{"formula": "tetragonal AgGaHg2S4", "sg": "I-42m, #121", "case": "(101) facet, from the bulk band edges", "xc": "ML-HSE06", "electron affinity [eV]": 5.20}
{"formula": "orthorhombic Ge3NiV4", "sg": "Pmm2, #25", "xc": "ML-r2SCAN", "interband ε2 (1.25 eV)": 30.5}